formula & space group & theory & remark & result \\
\hline
non-crystalline Sr–Te–S (48 at.% Sr, 46 at.% Te and 6 at.% S) & - & ML-DFT (r2SCAN) & a learned potential made the glass & ε$_s$ 15.6 \\
Pb$_2$BiTe$_6$ & P4$_2$/mnm & ML-DFT (r2SCAN) & - & orientation-averaged linear expansion coefficient α(300 K) 16.5 ×10⁻⁶ K⁻¹ \\